Rough figures, taken from calculations and perturbed at random

wurtzite GaN [P6_3mc], sulfur atom occupying a nitrogen lattice site next to a gallium vacancy / approximate HSE06 (remark: S_N–v_Ga can rearrange into a lower defect) / transition level above valence band (+1/0) 1.06 eV
m-HfO2, fluorine atom occupying an oxygen lattice site next to a sulfur atom occupying an oxygen lattice site / approximate HSE06 (remark: a level of F_O–S_O may be missing) / transition level above valence band (+1/-1) 5.54 eV
α-Al2O3 [R-3c], magnesium atom occupying an aluminum lattice site next to a zirconium atom occupying an aluminum lattice site / approximate HSE06 / binding energy (positive if they attract) (Mg_Al(-1) + Zr_Al(0) → Mg_Al–Zr_Al(-1)) 0.19 eV
4H-SiC, gallium atom occupying a silicon lattice site next to an oxygen atom occupying a carbon lattice site / approximate HSE06 / binding energy (positive if they attract) (Fermi level at mid-gap) 1.92 eV
zinc-blende InP, beryllium atom occupying an indium lattice site next to a carbon atom occupying a phosphorus lattice site / approximate HSE06 (remark: Be_In–C_P(+3) has rearranged away from the named sites) / binding energy (positive if they attract) (Fermi level at the valence band's top) 0.86 eV
cubic In2O3, carbon atom occupying an oxygen lattice site next to a titanium atom occupying an indium lattice site / approximate HSE06 (remark: C_O–Ti_In(+7) has rearranged away from the named sites; the host may rearrange around C_O–Ti_In(+7); C_O–Ti_In(+7) may not be converged; C_O(+6) may not be converged) / binding energy (positive if they attract) (C_O(+6) + Ti_In(+1) → C_O–Ti_In(+7)) -1.01 eV
cubic diamond (C), sulfur at a substitutional site next to tin at a substitutional site / approximate HSE06 (remark: S_C–Sn_C(0) has rearranged away from the named sites; the host may rearrange around S_C–Sn_C(0); S_C–Sn_C(0) may not be converged) / transition level above valence band (+1/0) 2.59 eV
cubic Y2O3 [Ia-3], N on O's site next to a vacancy of O / approximate HSE06 / binding energy (positive if they attract) (between neutral defects) 2.03 eV